# Learned estimates of DFT results for materials that may not exist

- Mg2Zr2CoCuRu2 (space group No. 43): ML-r2SCAN interband ε2 (3 eV) 18